# Estimates from a network trained on simulations for known or invented materials (not calculations)

At the ML-r2SCAN+rVV10 with HSE06 band edges level, the In<sub>i</sub> defect in In<sub>2</sub>P<sub>4</sub>Sr<sub>3</sub> [C2/c] (under the most favorable growth conditions for the defect) (remark: further charges may be stable) shows an energy of defect formation with the Fermi level at the gap centre of 2.4 eV.
According to ML-r2SCAN+rVV10 with HSE06 band edges, the NiSi<sub>2</sub> (110)/1L-GaSe contact (remark: this method failed a lab check) has a barrier height Φ<sub>Bn</sub> of 1.3 eV.
According to ML-r2SCAN, the (010) BiO<sub>3</sub>Y surface [C2/c] has a surface energy σ of 0.7 J/m².
According to ML-r2SCAN, CuO<sub>5</sub>TeTi [P6<sub>3</sub>mc] has a m<sub>e</sub>* of 8 m_0.
At the ML-HSE06 level, the (001) F<sub>5</sub>Rb<sub>2</sub>Rh surface [Pnma] (from the bulk band edges) shows an ionization energy of 5.8 eV.
At the ML-r2SCAN level, HfMg<sub>14</sub>Ta<sub>15</sub>Zr<sub>4</sub> [Pmc2<sub>1</sub>] shows a plasma energy of 2.4 eV.
At the ML-HSEsol level, Be<sub>3</sub>HgSe<sub>4</sub> [C2] shows an ε<sub>∞</sub> of 6.5.
According to ML-r2SCAN+rVV10 with HSE06 band edges, the W (100)/1L-α-In<sub>2</sub>Se<sub>3</sub> (octahedral In down) contact (remark: this method failed a lab check) has a barrier height Φ<sub>Bn</sub> of 0.1 eV.
According to ML-r2SCAN, the (101) surface of La2CuO4 [I4/mmm] has a workfunction of 4.4 eV.
According to ML-r2SCAN, Al<sub>8</sub>Lu<sub>4</sub>Mg<sub>3</sub>O<sub>30</sub>Sr<sub>9</sub> [P-1] (300 K) has an isotopically pure lattice thermal conductivity of 2.2 W/(m·K).
At the ML-DD-RSH-CAM level, the Ga<sub>i</sub> defect in GaLiSSe [Cc] (remark: further charges may be stable) shows an ε(+/0) − E<sub>v</sub> of 3.5 eV.
At the ML-r2SCAN level, CuHf<sub>2</sub>N<sub>4</sub>Sc [P6<sub>3</sub>/mmc] shows a m<sub>e</sub>* of 0.7 m_0.
According to ML-r2SCAN+rVV10, Sc3TiMnAs5 [R-3m] has a formation energy of -1.2 eV/atom.
At the ML-r2SCAN level, Sr2Mg7Cu2Ge3Pd5 [Imm2] shows a bulk modulus K of 73 GPa.
According to ML-r2SCAN with HSE06's shift, amorphous Si88La12 oxynitride with 81% N (remark: a learned potential made the glass; this method failed a lab check) has a predicted Tauc band gap of 4.5 eV.
At the ML-r2SCAN level, the (10-14) NbNi<sub>2</sub>O<sub>6</sub>Tl surface [R-3] shows an ionization energy of 6.2 eV.
At the ML-r2SCAN+rVV10 level, TiGe<sub>2</sub> (010) (Fddd) on Cu (111) (Fm-3m), coincidence cell 3 (remark: this method failed a lab check) shows a work of interfacial separation of 2.6 J/m².
At the ML-r2SCAN level, LiNa2RbO2 [P-42m] shows a G of 23 GPa.
At the ML-r2SCAN+rVV10 with HSE06 band edges level, Cmcm CrB(010) on F-43m AlSb(110) (remark: this method failed a lab check) shows a barrier height Φ<sub>Bn</sub> of 1.0 eV.
According to ML-r2SCAN+rVV10, Se5H6NO3P [Pna21] has a m<sub>h</sub> of 2.7 m_0.
At the ML-HSE06 level, the (130) ordered Ca<sub>3</sub>Sb<sub>0.5</sub>As<sub>1.5</sub> surface [Cmc2<sub>1</sub>] (from the bulk band edges) shows an ionization energy of 3.7 eV.
According to ML-r2SCAN with HSE06 band edges, the N<sub>Te</sub> defect in HgO<sub>6</sub>Sr<sub>2</sub>Te [P2<sub>1</sub>/c] (remark: further charges may be stable) has an ε(0/-) − E<sub>v</sub> of 1.2 eV.
According to ML-r2SCAN+rVV10, Hf<sub>3</sub>Te<sub>2</sub> (001) (I4/mmm) on SrIn<sub>2</sub>O<sub>4</sub> (001) (Pnma) (remark: this method failed a lab check) has a work of interfacial separation of 0.5 J/m².
According to ML-r2SCAN+rVV10 with HSE06 band edges, Pt (001) on top of orthorhombic perovskite-type YAlO<sub>3</sub> (010) has a barrier height Φ<sub>Bn</sub> of 4.6 eV.
According to ML-r2SCAN, La<sub>2</sub>O<sub>12</sub>Ta<sub>3</sub>Y [C2/c] has an ε<sub>s</sub> of 20.
According to ML-HSE06, the Cd<sub>O</sub> defect in CdO [P6<sub>3</sub>mc] (remark: further charges may be stable) has an ε(+/0) − E<sub>v</sub> of 1.0 eV.
At the ML-r2SCAN level, RhRuY<sub>3</sub> [P2<sub>1</sub>/c] shows a G of 26 GPa.
At the ML-r2SCAN level, a-HfO<sub>2</sub> with a crystalline Ru<sub>3</sub>Pt metal gate, interfacial oxygen 4.5 nm⁻² (remark: a learned potential made the glass; this method failed a lab check) shows an effective work function (EWF) of 5.4 eV.
At the ML-HSE06 level, Cs<sub>6</sub>HfMgTe<sub>6</sub> [P-1] shows a predicted energy band gap of 2.6 eV.
At the ML-r2SCAN+U+rVV10 level, GeMoO<sub>10</sub>Sn<sub>2</sub>Zr [P2<sub>1</sub>3] shows a G of 65 GPa.
According to ML-HSE06 with spin–orbit coupling, the Al<sub>0.4375</sub>Ga<sub>0.5625</sub>P<sub>0.3125</sub>Sb<sub>0.6875</sub>–Ga<sub>0.625</sub>In<sub>0.375</sub>As heterointerface, (001) orientation, at the in-plane lattice constant of GaAs (remark: this method failed a lab check) has a conduction band discontinuity ΔE<sub>c</sub> (positive if higher in In<sub>0.375</sub>Ga<sub>0.625</sub>As) of -0.5 eV.
At the ML-r2SCAN+rVV10 level, Pt (001) on top of N-terminated antiperovskite-type Ti<sub>3</sub>AlN (111) (remark: this method failed a lab check) shows a work of separation (WoS) of 5.0 J/m².